Surrogate-model predictions

m-hafnium dioxide, Mg_Hf-Si_O associate by surrogate hybrid DFT (HSE06) → pairing energy (positive means attraction) for Fermi level at the host's own trapped hole's level 1.3 eV
quartz (silicon dioxide) [P3221, #154], Mg-on-Si substitution complexed with interstitial vanadium by ML-predicted hybrid DFT (HSE06) → pairing energy (positive means attraction) for neutral pair from neutral constituents 7.41 eV
monoclinic ZrO2 [P21/c], Be on Zr's site next to C on O's site by ML-estimated hybrid DFT (HSE06) → pairing energy (positive means attraction) for neutral pair from neutral constituents 6.09 eV
3C-silicon carbide, B_Si-Ga_Si associate by estimated hybrid DFT (HSE06) → pairing energy (positive means attraction) for B_Si^{1-} + Ga_Si^{1-} -> (B_Si–Ga_Si)^{2-} -0.47 eV
fluorite-type cobalt disilicide [Fm-3m, #225], vacancy-assisted diffusion of substitutional Sn on Si sites by estimated DFT (r2SCAN) → migration barrier 2.15 eV
θ-aluminium oxide, B_Al-Mo_Al associate by ML-estimated hybrid DFT (HSE06) → pairing energy (positive means attraction) for B_Al^{0} + Mo_Al^{0} -> (B_Al–Mo_Al)^{0} 0.27 eV
α-quartz germanium oxide [P3121, #152], W diffusing interstitially, net charge +4 by ML-hybrid DFT (HSE06) → migration barrier 1.45 eV
bixbyite indium sesquioxide [Ia-3, #206], Pd diffusing interstitially, net charge +4 by ML-predicted DFT (r2SCAN) → migration barrier 1.56 eV
2H-tungsten diselenide [P63/mmc, #194], Ca_W-Cr_i associate by surrogate hybrid DFT (HSE06) (remark: shallow levels aren't counted) → Ec − ε(1+/0) 1.37 eV
diamond cubic silicon, O_Si-Fe_i associate by ML-estimated hybrid DFT (HSE06) (remark: shallow levels aren't counted) → ε(1+/0) − Ev 0.41 eV
orthorhombic disilicon dinitride oxide [Cmc21, #36], Ge diffusing interstitially, singly positive by ML-DFT (r2SCAN) → migration barrier 0.73 eV
ordered zinc-blende In0.5Ga0.5As [P-4m2, #115], Si diffusing interstitially, doubly negative by estimated DFT (r2SCAN) → migration barrier 0.77 eV
tungstenite (tungsten disulphide) [P63/mmc, #194], Cl_S-Va_S associate by ML-estimated hybrid DFT (HSE06) → pairing energy (positive means attraction) for n-type limit, EF = Ec 0.5 eV
rutile stannic oxide, Mg_Sn-Va_Sn associate by estimated hybrid DFT (HSE06) → pairing energy (positive means attraction) for Mg_Sn^{2-} + Va_Sn^{0} -> (Mg_Sn–Va_Sn)^{2-} 0.98 eV
wurtzite ZnO [P63mc], In on Zn's site next to interstitial Co by estimated hybrid DFT (HSE06) → pairing energy (positive means attraction) for neutral pair from neutral constituents -0.61 eV
2H-molybdenum(IV) sulfide [P63/mmc, #194], Mg_Mo-P_Mo associate by ML-hybrid DFT (HSE06) → pairing energy (positive means attraction) for Mg_Mo^{0} + P_Mo^{0} -> (Mg_Mo–P_Mo)^{0} 0.86 eV
rhombohedral LaAlO3 [R-3c], B on Al's site next to Sb on La's site by surrogate hybrid DFT (HSE06) → pairing energy (positive means attraction) for B_Al^{0} + Sb_La^{2+} -> (B_Al–Sb_La)^{2+} 0.43 eV
germanium-I, N_Ge-P_Ge associate by surrogate hybrid DFT (HSE06) → pairing energy (positive means attraction) for p-type limit, EF = Ev 0.42 eV
wurtzite aluminum nitride [P63mc, #186], Li_Al-N_i associate by ML-hybrid DFT (HSE06) (remark: shallow levels aren't counted) → ε(1−/2−) − Ev 3.77 eV
zinc-blende ZnTe, Be_Zn-Ge_Zn associate by ML-hybrid DFT (HSE06) → pairing energy (positive means attraction) for Be_Zn^{0} + Ge_Zn^{2+} -> (Be_Zn–Ge_Zn)^{2+} 0.08 eV
cubic boron arsenide, F_As-N_As associate by surrogate hybrid DFT (HSE06) (remark: shallow levels aren't counted) → ε(0/1−) − Ev 1.39 eV
cubic Sc2O3 [Ia-3], W on Sc's site next to interstitial C by estimated hybrid DFT (HSE06) (remark: shallow levels aren't counted) → ε(4+/3+) − Ev 1.88 eV
beta-silicon nitride, Hf_Si-Na_i associate by ML-hybrid DFT (HSE06) (remark: shallow levels aren't counted) → ε(0/1−) − Ev 4.28 eV
zinc-blende aluminum arsenide [F-43m, #216], Be_Al-Sr_Al associate by surrogate hybrid DFT (HSE06) → pairing energy (positive means attraction) for neutral pair from neutral constituents 0.99 eV
HfSiO4 [I41/amd], N on O's site next to Ti on Hf's site by ML-hybrid DFT (HSE06) (remark: shallow levels aren't counted) → ε(2+/1+) − Ev 1.23 eV
hexagonal lanthanum(III) oxide, Si_La-C_i associate by ML-estimated hybrid DFT (HSE06) (remark: shallow levels aren't counted) → ε(1−/3−) − Ev 4.77 eV
ZB gallium(III) arsenide, O_As-Zr_Ga associate by estimated hybrid DFT (HSE06) (remark: shallow levels aren't counted) → ε(2+/0) − Ev 0.44 eV
fluorite-type calcium fluoride [Fm-3m, #225], Co diffusing interstitially, triply positive by ML-DFT (r2SCAN) → migration barrier 2.19 eV
wurtzite gallium(III) nitride [P63mc, #186], Mg_Ga-Se_N associate by ML-hybrid DFT (HSE06) → pairing energy (positive means attraction) for Mg_Ga^{1-} + Se_N^{1+} -> (Mg_Ga–Se_N)^{0} 0.62 eV
zinc-blende Si0.5Ge0.5, Mg_Si-O_i associate, ordered arrangement of the alloy atoms by surrogate hybrid DFT (HSE06) (remark: shallow levels aren't counted) → Ec − ε(1−/2−) 0.52 eV
wurtzite beryllia [P63mc, #186], B_Be-La_Be associate by ML-hybrid DFT (HSE06) → pairing energy (positive means attraction) for B_Be^{3-} + La_Be^{1-} -> (B_Be–La_Be)^{4-} 2.46 eV
HfZrO4 [Pc], As on O's site next to C on Hf's site, an ordered alloy by estimated hybrid DFT (HSE06) → pairing energy (positive means attraction) for As_O^{7+} + C_Hf^{0} -> (As_O–C_Hf)^{7+} 3.7 eV